# Values estimated by a neural network for materials that may not exist

formula, space group, functional, estimated least direct gap with spin-orbit coupling [eV]
Au3PdScMg2O10, C2/c, ML-GW (G₀W₀@HSE06), 3.4
LaOAt, Pc, ML-HSE06, 3.2
LuGa3P4, P-43m, ML-GW (G₀W₀@r2SCAN), 2.1
LaCaH3F2, P-4m2, ML-HSE06, 3.8
Ga2SrSeO6, C2/c, ML-HSE06, 5.0
TlSrIn2I5, Cmc21, ML-r2SCAN+rVV10, 2.2
TeS2O8, C2/m, ML-r2SCAN, 2.5
Ba3Zn6Si4MoO20, C2/m, ML-r2SCAN, 2.9